Estimates, from a fitted model

ML-estimated highest zone-center phonon frequency [cm⁻¹]
K3CoCl5 278
ClHO4 2243
Ga0.98In0.02Sb 227
Sm0.04Eu1.96Ir2O7 670
Er6FeBi2 169
SrTi2Mn2O7 767
Fe5Sb2As2 307
Al0.9Mo0.1 367